Formula & Space group & System & Theory & Remark & Result \\
\hline
Pm-3m BaZrO3(110) on Fm-3m CaF2(110) & - & - & ML-r2SCAN+rVV10 with HSE06 band edges & - & band offset VBM(film) − VBM(substrate) 3.22 eV \\
Pr6N3S4F & Pnma, no. 62 & - & ML-DFT (r2SCAN) & - & electron effective mass 1.24 mₑ \\
NiZn5Ga2 & Immm & - & ML-DFT (r2SCAN) & - & ωp 6.65 eV \\
Sr2CaTaO6 & C2/m, no. 12 & - & ML-DFT (r2SCAN) & - & estimated VBM–CBM gap 0.00 eV \\
non-crystalline 20.7P2O5-35.9HfO2-17.2Bi2O3-26.2ZrO2 (mol%) & - & - & ML-r2SCAN+rVV10 & a learned potential made the glass & energy of formation -2.78 eV per atom \\
Pb0.5Ba0.5SnO3–BaSnO3 heterointerface on Sr0.5Pb0.5Zr0.75Ti0.25O3(001) & - & - & an ML model of a dielectric-dependent hybrid with spin–orbit coupling & this method failed a lab check & band offset CBM(second layer) − CBM(first layer) -0.25 eV \\
Ge2TeS & P21/m & (010) surface & ML-r2SCAN+rVV10 & - & surface energy γ 0.26 J m-2 \\
Bi4Sb2As3Se3 & Cmmm, no. 65 & - & ML-HSE06 with spin-orbit coupling & - & estimated VBM–CBM gap 0.00 eV \\